Neural-network predictions for known or invented materials:

C20H20Br4O8 in P-1, No. 2, O vacancy / ML-r2SCAN with HSE06 band edges (remark: further charges may be stable) / (0/+1) level relative to the valence band maximum 0.24 eV
Cu2GaBS4 in I-4, Mg on Cu's site / ML-HSE (remark: further charges may be stable) / (0/+1) level relative to the valence band maximum 2.72 eV
Au3Sn4Y3 in I-43d, No. 220, Au self-interstitial / ML-DD-RSH-CAM (remark: further charges may be stable) / (0/+1) level relative to the valence band maximum 0.62 eV
zinc tin phosphide in I-42d, No. 122, Al dopant on a Zn site / ML-r2SCAN with HSE06 band edges (remark: further charges may be stable) / (0/+1) level relative to the valence band maximum 1.63 eV
Ge3N4 in Fd-3m, C on N's site / ML-r2SCAN with HSE06 band edges (remark: further charges may be stable) / (0/+1) level relative to the valence band maximum 0.88 eV
Ga6Gd3K3S2Se13Zn3 in P63/m, No. 176, K self-interstitial / ML-HSE (remark: further charges may be stable) / (0/+1) level relative to the valence band maximum 2.12 eV
N10Si7Sr in Pc, No. 7, C dopant on a N site / ML-HSE (remark: further charges may be stable) / (0/+1) level relative to the valence band maximum 1.01 eV
Ag2CdGeOSe3 in Cm, No. 8, Sr dopant on an Ag site / ML-r2SCAN+rVV10 with HSE06 band edges (remark: further charges may be stable) / (0/+1) level relative to the valence band maximum 0.82 eV
zinc(II) oxide in P63mc, No. 186, interstitial Pd / ML-r2SCAN with HSE06 band edges (remark: further charges may be stable) / (0/+1) level relative to the valence band maximum 1.81 eV
Ba3Pd2S in P63/mmc, No. 194, Nb dopant on a Pd site / ML-HSE (remark: further charges may be stable) / (0/+1) level relative to the valence band maximum 0.67 eV
B6HfO18Sr7 in R-3, No. 148, Nb dopant on a Hf site / ML-HSE (remark: further charges may be stable) / (0/+1) level relative to the valence band maximum 3.15 eV
AgCu2PSe4 in Pmn21, No. 31, Cl dopant on a Se site / ML-r2SCAN with HSE06 band edges (remark: further charges may be stable) / (0/+1) level relative to the valence band maximum 0.51 eV
orthorhombic inverse perovskite OSiSr3, Cu dopant on a Si site / ML-HSE (remark: further charges may be stable) / (0/+1) level relative to the valence band maximum 0.17 eV
zinc carbonate in R-3c, No. 167, interstitial Li / ML-r2SCAN with HSE06 band edges (remark: further charges may be stable) / (0/+1) level relative to the valence band maximum 4.61 eV
GeP4SiZn2 in I-4, No. 82, Ge vacancy / ML-r2SCAN with HSE06 band edges (remark: further charges may be stable) / (0/+1) level relative to the valence band maximum 0.73 eV
MgZrN2 in R-3m, Al on Mg's site / ML-HSE (remark: further charges may be stable) / (0/+1) level relative to the valence band maximum 2.06 eV
molybdenum ditelluride in R3m, No. 160, vanadium dopant on a Mo site / ML-r2SCAN+rVV10 with HSE06 band edges (remark: further charges may be stable) / (0/+1) level relative to the valence band maximum 0.03 eV
C30H28N4 in P43212, No. 96, N self-interstitial / ML-r2SCAN with HSE06 band edges (remark: further charges may be stable) / (0/+1) level relative to the valence band maximum 0.80 eV
NiO4Sr3 in Pmn21, No. 31, Ni self-interstitial / ML-HSE (remark: further charges may be stable) / (0/+1) level relative to the valence band maximum 2.43 eV
Mg2PtO4 in I-42d, interstitial Pt / ML-r2SCAN with HSE06 band edges (remark: further charges may be stable) / (0/+1) level relative to the valence band maximum 2.02 eV
O6ScY3 in Cmc21, No. 36, N dopant on an O site / ML-r2SCAN with HSE06 band edges (remark: further charges may be stable) / (0/+1) level relative to the valence band maximum 1.59 eV
KLaS2 in R-3m, I on S's site / ML-HSE (remark: further charges may be stable) / (0/+1) level relative to the valence band maximum 3.33 eV
F5KScTl in Fmm2, No. 42, F vacancy / ML-HSE (remark: further charges may be stable) / (0/+1) level relative to the valence band maximum 4.54 eV
CaLa6O20V4 in P-1, No. 2, La on the Ca site / ML-DD-RSH-CAM (remark: further charges may be stable) / (0/+1) level relative to the valence band maximum 4.19 eV
Ba2OTe in P4/nmm, F on Te's site / ML-HSE (remark: further charges may be stable) / (0/+1) level relative to the valence band maximum 2.49 eV
AgMg2AlSe4 in I-42m, Sr on Ag's site / ML-r2SCAN+rVV10 with HSE06 band edges (remark: further charges may be stable) / (0/+1) level relative to the valence band maximum 2.88 eV
AgBaSb in P63mc, No. 186, Ag self-interstitial / ML-HSE (remark: further charges may be stable) / (0/+1) level relative to the valence band maximum 0.43 eV
BiAl2Se4 in P4/nnc, P on Se's site / ML-HSE (remark: further charges may be stable) / (0/+1) level relative to the valence band maximum 0.61 eV
Ag3NO3S in P-1, No. 2, Te dopant on a N site / ML-r2SCAN with HSE06 band edges (remark: further charges may be stable) / (0/+1) level relative to the valence band maximum 1.35 eV
SSe2Zn3 in Cc, No. 9, Nd dopant on a Zn site / ML-HSE (remark: further charges may be stable; 4f levels left out) / (0/+1) level relative to the valence band maximum 2.67 eV
CdP2 in I4122, interstitial H / ML-HSE (remark: further charges may be stable) / (0/+1) level relative to the valence band maximum 1.37 eV
CNAS (Al3Ca3NbO14Si2), Pr dopant on a Ca site / ML-HSE (remark: further charges may be stable; 4f levels left out) / (0/+1) level relative to the valence band maximum 4.44 eV